According to ML-r²SCAN+rVV10 shifted to the HSE06 gap, C<sub>10</sub>H<sub>9</sub>Cl<sub>4</sub>P<sub>3</sub>Pt (#11) has a direct absorption onset at α = 1 μm⁻¹ of 3.50 eV.
According to ML-DFT (r2SCAN), Co<sub>2</sub>YCaC<sub>2</sub> (#115) has an absorptance averaged over the solar spectrum in the opaque limit of 51.7 %.